Approximate values from a learned model for known or invented materials

Compound	Space group	System	Functional	Surface energy [J/m2]
(0 0 1)-oriented tetragonal AuPd2Fe surface	P4/mmm, No. 123	-	ML-DFT-r2SCAN	1.43
(1 1 0)-oriented cubic BiSc3O6 surface	Ia-3, No. 206	-	ML-r2SCAN+rVV10	1.01
(0 1 1)-oriented orthorhombic Fe2MoB4 surface	Immm, No. 71	-	ML-DFT-r2SCAN	2.77
AcSbSe3	P21/c	(10-1) surface	ML-r2SCAN+rVV10	0.42